Estimated by a model fitted to DFT

cubic CdTe (111)A with a hexagonal Ni3N (0001) overlayer by ML-r2SCAN+rVV10 (remark: this method failed a lab check: work of separation) → work of separation 1.77 J/m²
trigonal Nd2O2Se (0001) with a hexagonal Nd2O3 (0001) overlayer by ML-r2SCAN+rVV10 → work of separation 2.29 J/m²
hexagonal SrAgP (10-10) with an orthorhombic BaSiO3 (001) overlayer by ML-r2SCAN+rVV10 → work of separation 0.58 J/m²
cubic K2Pt (111) with an α-Ta (110) overlayer by ML-r2SCAN+rVV10 (remark: this method failed a lab check: work of separation) → work of separation 2.01 J/m²
rhombohedral RbLuO2 (10-14) with an orthorhombic ZrSi (001) overlayer by ML-r2SCAN+rVV10 (remark: this method failed a lab check: work of separation) → work of separation 0.75 J/m²
tetragonal V3B2 (201) with a β-Mo2N (001) overlayer by ML-r2SCAN+rVV10 → work of separation 4.32 J/m²
monoclinic HfSe3 (001) with a monoclinic PbTi3O7 (100) overlayer by ML-r2SCAN+rVV10 → work of separation 0.3 J/m²
ε-Cu15Si4 (110) with a tetragonal CoPt (001) overlayer by ML-r2SCAN+rVV10 → work of separation 4.13 J/m²
orthorhombic ZrPtGe (001) with a bcc Li (100) overlayer by ML-r2SCAN+rVV10 → work of separation 2.39 J/m²
cubic RbMnF3 (100) with a hexagonal NbSe2 (0001) overlayer by ML-r2SCAN+rVV10 (remark: this method failed a lab check: work of separation) → work of separation 0.39 J/m²
antifluorite Ir2P (100) with a hexagonal NiSb (10-11) overlayer by ML-r2SCAN+rVV10 → work of separation 4.07 J/m²
L21 Co2FeAl (100) with a cubic FeCo (110) overlayer by ML-r2SCAN+rVV10 → work of separation 4.41 J/m²